Surrogate-model predictions

[estimated r2SCAN+rVV10] bcc W(100) on top of Hf3Si2(100): work of interfacial separation = 5.12 J m-2